Learned estimates of DFT results for materials that may not exist:

When non-crystalline Ag0.41As0.19Se0.4 is calculated with ML-r²SCAN+rVV10 (remark: a learned potential made the glass), the mean coordination is 4.8.
We ran ML-r2SCAN on a-W0.72Mo0.19Ta0.09 (remark: a learned potential made the glass) and found that its mean coordination is 12.8.
When a-Fe0.46Mo0.22B0.32 is calculated with ML-r2SCAN (remark: a learned potential made the glass), the mean coordination is 11.8.
When a-Ta0.59W0.31Nb0.1 is calculated with ML-r2SCAN (remark: a learned potential made the glass), the mean coordination is 12.7.
We ran ML-r2SCAN on amorphous Ca65Zr26Mg9 (remark: a learned potential made the glass) and found that its mean coordination is 12.3.
We ran ML-r2SCAN on a-Fe0.57Ta0.12B0.07P0.24 (remark: a learned potential made the glass) and found that its mean coordination is 11.4.
We ran ML-r²SCAN+rVV10 on non-crystalline P0.46Te0.54 (remark: a learned potential made the glass) and found that its mean coordination is 2.5.
We ran ML-r²SCAN+rVV10 on non-crystalline Ag0.09Si0.11Sb0.19Se0.61 (remark: a learned potential made the glass) and found that its mean coordination is 2.9.
We ran ML-r2SCAN on a-Fe0.71Ni0.07B0.22 (remark: a learned potential made the glass) and found that its mean coordination is 12.2.
We ran ML-r2SCAN on a-Fe0.47Co0.45B0.08 (remark: a learned potential made the glass) and found that its mean coordination is 12.5.
When amorphous H41B15N25Si19 at 2.170 g/cm³ is calculated with ML-r²SCAN+rVV10 (remark: a learned potential made the glass; the potential biases the coordination), the mean coordination is 3.6.
When amorphous C39Si38H23 at 1.965 g/cm³ is calculated with ML-r²SCAN+rVV10 (remark: a learned potential made the glass; the potential biases the coordination), the mean coordination is 3.9.
When non-crystalline Si–N (51 at.% Si and 49 at.% N, 2.738 g/cc) is calculated with ML-r²SCAN+rVV10 (remark: a learned potential made the glass; the potential biases the coordination), the mean coordination is 3.5.
When non-crystalline Ge0.25Sb0.35Te0.27Se0.13 is calculated with ML-r²SCAN+rVV10 (remark: a learned potential made the glass), the mean coordination is 3.0.
When amorphous Fe61Hf23Ni16 is calculated with ML-r2SCAN (remark: a learned potential made the glass), the mean coordination is 12.5.
When a-Co0.39Ga0.39B0.22 is calculated with ML-r2SCAN (remark: a learned potential made the glass), the mean coordination is 10.9.